ML-DFT (r2SCAN) gives tetragonal Ti3ZnN [P4/mbm] an interband ε2 (5 eV) of 7.54. ML-DFT (r2SCAN) gives cubic ZrCoZnGe [F-43m] an interband ε2 (5 eV) of 12.4. ML-DFT (r2SCAN) gives trigonal YAgSc [P3m1] an interband ε2 (5 eV) of 4.79. ML-r2SCAN+rVV10 predicts that tetragonal Ag2MgAsSe4 [I-4] has an interband ε2 (5 eV) of 6.08. ML-DFT (r2SCAN) predicts that Mn5NiZn4 [P4/mmm] has an interband ε2 (5 eV) of 7.90. ML-DFT (r2SCAN) predicts that tetragonal SrPd2Al2 [P4/nmm] has an interband ε2 (5 eV) of 4.52. ML-DFT (r2SCAN) predicts that tetragonal Zr2RhPt [P4/mmm] has an interband ε2 (5 eV) of 13.4. ML-DFT (r2SCAN) predicts that orthorhombic Zr2O3Cu2 [Imma] has an interband ε2 (5 eV) of 4.43. ML-DFT (r2SCAN) predicts that hexagonal LaMg4Cu [P-62m] has an interband ε2 (5 eV) of 3.76. ML-DFT (r2SCAN) predicts that orthorhombic Ba3Sr4In4 [Immm] has an interband ε2 (5 eV) of 3.52. ML-DFT (r2SCAN) gives tetragonal Ba2AuGe7 [P-4m2] an interband ε2 (5 eV) of 7.10. ML-DFT (r2SCAN) predicts that orthorhombic Y3RhIr2GaSn2 [Amm2] has an interband ε2 (5 eV) of 9.1. ML-DFT (r2SCAN) predicts that monoclinic Sr3TiAl3 [C2/m] has an interband ε2 (5 eV) of 4.09. ML-DFT (r2SCAN) gives orthorhombic Mg3NiCu3 [Imm2] an interband ε2 (5 eV) of 3.66. ML-DFT (r2SCAN) gives trigonal La2TlCu6 [P-3m1] an interband ε2 (5 eV) of 6.71. ML-DFT (r2SCAN) predicts that tetragonal ordered Au2AgGa0.5In0.5 [I4mm] has an interband ε2 (5 eV) of 4.10.